1. URuMn in P-62m: ML-r2SCAN 450 nm reflectance 57.7 %
2. Au2Ni3Ga4Al3Y4 in No. 1: ML-r2SCAN average interband ε₂ between 800 and 2500 nm 31.5